Neural-network predictions for materials that may not exist (not calculations)

At the ML-r2SCAN+D3 level, a-Se35As29Ge25Si11 (remark: a learned potential made the glass) shows a formation energy of -0.1 eV/atom.
At the ML-r2SCAN+rVV10 level, a Cu(100) contact to 1L-GeSe shows a unrelaxed work of separation of 1.3 J/m².
According to ML-r2SCAN+rVV10, the (102) surface of AgCdBeGaS4 (I-4, #82) has a surface energy of 0.7 J/m2.
According to ML-r2SCAN+U, the (001) surface of Cu10O11 (P-1, #2) (from the bulk band edges) has an ionization potential of 6.1 eV.
At the ML-HSE06 + SOC level, In0.1875Ga0.8125N/In0.3125Al0.1875Ga0.5N on GaN(0001) (remark: this method failed a lab check) shows an electron barrier from the first layer into the second of -0.1 eV.
At the ML-r²SCAN level, Sr3VN3 (Cmcm, #63) (remark: without LO-TO splitting) shows a highest zone-center phonon of 770 cm-1.
At the ML-r2SCANh level, SnBi2O5 (P-1) shows a formation energy of -1.4 eV/atom.
According to ML-r2SCAN+D3, a-Ge46Se33Si11Te10 (remark: a learned potential made the glass) has a formation energy of -0.1 eV/atom.
According to ML-r2SCAN+rVV10, a-Al0.86Hf0.14O0.87N0.47 (remark: a learned potential made the glass) has a Young's modulus of 181 GPa.
According to ML-HSE, MgNiPd4·H2Pd (P-1) has a predicted band gap of 0.0 eV.
According to ML-r2SCAN+rVV10, a RuO2(110) contact to 1L-SnO has a unrelaxed work of separation of 1.6 J/m².
According to ML-r2SCAN with HSE06 band edges, Au on As's site in LaAs2 (Cc) (in the growth that favours it most) (remark: further charges may be stable) has a formation energy with Fermi level in mid gap of 1.1 eV.